{"formula": "cubic Si(100) covered by rhombohedral PtCoO₂(011̄2)", "xc": "ML-r2SCAN+rVV10", "remark": "this method failed a lab check", "work of separation [J/m²]": 2.54}
{"formula": "CsCl-type GdRh", "xc": "ML-DFT-PBEsol", "resistivity at 300 K [μΩ cm]": 11.3}